Estimated by a model fitted to DFT

[ML-estimated r2SCAN+rVV10] beryllium sulfide (110) covered by ditungsten carbide (010) (remark: this method failed a lab check: work of separation): work per unit area to separate the interface into two free surfaces = 2.2 J/m^2
[ML-estimated r2SCAN+rVV10] titanium aluminide (001) covered by Fe3Al2Si4(001): work per unit area to separate the interface into two free surfaces = 4.4 J/m^2